Rough figures, taken from calculations and perturbed at random

{"formula": "hexagonal La2O3", "case": "one Si atom in place of a host La atom directly beside substitutional N on the O site", "xc": "approximate HSE06", "(+3/+2) level measured from the valence band maximum [eV]": 2.33}